Surrogate-model predictions for known or invented materials (not first-principles results)

Crystal; Symmetry; Functional; Remark; Result
a-Al32.3Si11.2B1.3O19.9N35.3; -; ML-r2SCAN+rVV10; a learned potential made the glass; energy of formation -1.89 eV atom⁻¹
Sn6TeSe3S2; C2/m, #12; ML-r2SCAN+rVV10; -; ħω_p 1.05 eV